Approximate values from a learned model for real and hypothetical materials.

- tetragonal Cu$_4$Pd$_5$Ag in P4/mmm: ML-r2SCAN reflectance at 650 nm 62.8 %
- tetragonal Cu$_4$Mn$_3$Mg$_{18}$Li$_3$Po$_4$ in P4/nmm: ML-r2SCAN reflectance at 650 nm 56.2 %
- monoclinic Pd$_4$AgCa in C2/m: ML-r2SCAN reflectance at 650 nm 57.1 %
- orthorhombic Ni$_5$RhBa$_2$ in Pbam: ML-r2SCAN reflectance at 650 nm 54.9 %
- rhombohedral Au$_6$Sc$_5$Ca in R$\bar{3}$m: ML-r2SCAN reflectance at 650 nm 53.7 %
- trigonal FeMnZr$_{12}$As$_4$ in P$\bar{3}$: ML-r2SCAN reflectance at 650 nm 55.6 %
- Al2MnY3Te3 in Pmc21: ML-r2SCAN+rVV10 reflectance at 650 nm 42.0 %
- tetragonal Ag$_4$ZnY$_5$ in P4/mmm: ML-r2SCAN reflectance at 650 nm 52.1 %
- orthorhombic LiGa$_2$Mg$_3$ in Pmm2: ML-r2SCAN reflectance at 650 nm 70.1 %
- orthorhombic ordered RuI$_{2.5}$Cl$_{0.5}$ in Amm2: ML-r2SCAN+rVV10 reflectance at 650 nm 31.4 %
- monoclinic Sn$_2$Ti$_6$S in C2: ML-r2SCAN reflectance at 650 nm 53.6 %
- orthorhombic Ba$_2$SbPtIn$_6$ in Immm: ML-r2SCAN reflectance at 650 nm 60.5 %
- orthorhombic Cr$_5$ZnV$_2$Mn$_2$ in Cmme: ML-r2SCAN reflectance at 650 nm 50.6 %
- orthorhombic IrNb$_2$Ta$_3$ in Cmmm: ML-r2SCAN reflectance at 650 nm 64.1 %
- Pd4Pt2In3 in C2/m: ML-r2SCAN reflectance at 650 nm 61.9 %
- Y6Co2Ge2Te5As3 in P21: ML-r2SCAN reflectance at 650 nm 38.4 %